Estimates for ideal, clean interfaces

When C2/m Ga2O3(100) on Fm-3m ThO2(110) is calculated with surrogate r²SCAN+rVV10, the interface separation energy is 1.21 J m⁻².

When P63/m Nb3S4(10-10) on P4/mmm MnIr(112) is calculated with surrogate r²SCAN+rVV10, the interface separation energy is 2.24 J m⁻².